Estimated by a model fitted to DFT

[surrogate HSE06] monoclinic HfO2 [P21/c], Be_Hf-Mg_Hf pair (remark: shallow levels aren't counted): transition level above valence band (+1/0) = 0.56 eV